{"formula": "monoclinic K2CdSb2", "sg": "C2/m, no. 12", "case": "(20-1) surface", "xc": "ML-r2SCAN", "r2SCAN-calculated hydrogen adsorption energy ΔE_H [eV]": 0.49}
{"formula": "monoclinic Np3Hg3Pt6O22", "sg": "C2/m, no. 12", "xc": "ML-r2SCAN", "estimated energy gap [eV]": 0.48}